Machine-learning estimates, not calculations

Task: estimate the ML-r²SCAN+rVV10 result for a CuTe (001)/TlAgTe (101) junction (remark: this method failed a lab check: work of separation).
Answer: work of separation (WoS) 0.3 J/m²